Output of a DFT surrogate for real and hypothetical materials (not calculations).

Calculations on Sr₅NiAg₂ [Pbam, no. 55] with ML-r2SCAN yield a resistivity times mean free path of 35.1 ×10⁻¹⁶ Ω m².

With ML-r²SCAN+U, we obtain for Zn₂Ge₃O₈ [C2/m, no. 12] a hydrostatic bulk modulus of 163 GPa.

Calculations on Ni₂PtSe₄ [P1̄, no. 2] with ML-r2SCAN yield an elastic constant (C13) of 57 GPa.

Calculations on Ni₅CAs₂ [Pbam, no. 55] with ML-r²SCAN+rVV10 yield a size of the spin polarisation at Fermi level of 4.2 %.